These calculated values have been blurred a little, so none is exact.

In this work, the migration barrier along [0 0 1] for interstitial Ni diffusion in ZrSiO4 (I4_1/amd, zircon-type, neutral) at the approximate r2SCAN level is about 0.09 eV.
Using approximate r2SCAN, we find that the migration barrier for 3D percolation for Ar migration by the interstitial mechanism in LaAlO3 (R-3c, rhombohedral, charge 0) is 0.90 eV.
Turning to As migration by the interstitial mechanism in GeO2 (P3121, α-quartz, charge -1), the approximate r2SCAN Em (along [0 0 1] and possibly other directions) amounts to about 1.3 eV.
With the approximate r2SCAN functional, the migration barrier along [0 0 1] for Ca migration by the interstitial mechanism in SnO2 (P42/mnm, rutile, charge +2) works out to about 0.23 eV.
